# Machine-learning estimates (not calculations)

[ML-r2SCAN+rVV10] CoMnTe2 (I-42d, No. 122): directionally averaged lattice thermal conductivity κl at room temperature for a monoisotopic composition (Peierls–Boltzmann equation, r2SCAN) = 6.2 W/(m·K)
[ML-DFT-r2SCAN] AgCs2SbSe4 (I-42m, No. 121), 300 K: isotopically pure lattice thermal conductivity = 0.42 W/(m·K)
[ML-DFT-r2SCAN] Tb2CuSn4O12 (P-1, No. 2), 300 K: isotopically pure lattice thermal conductivity = 6.9 W/(m·K)
[ML-r2SCAN+rVV10] CdGa2SnP4 (I-42m, No. 121): directionally averaged lattice thermal conductivity κl at room temperature for a monoisotopic composition (Peierls–Boltzmann equation, r2SCAN) = 29.6 W/(m·K)